# Output of a DFT surrogate

Q: What does ML-r2SCAN meta-GGA give for CsAgAl2Te4 in C2?
A: The clamped-ion permittivity ε∞ computed with the r2SCAN functional is 5.8.

Q: What does ML-HSE06 hybrid DFT give for C10H9BrClNO2 in P21?
A: The ε_inf is 2.8.